A fitted model's guesses.

ML-r2SCAN+rVV10 predicts that BaH(OH) [R3, rhombohedral] has a shear modulus of 16 GPa.